Surrogate-model predictions for known or invented materials (not first-principles results)

RhPtTe3 (C2/c) / ML-r2SCAN / G-modulus 36.8 GPa
SnCo2Sr2Sb8 (Pm) / ML-r²SCAN+rVV10 / G-modulus 26.6 GPa
GaNi8 (I4/mmm) / ML-r2SCAN / G-modulus 96 GPa
HgScS2 (Pmc2_1) / ML-r2SCAN / G-modulus 19.4 GPa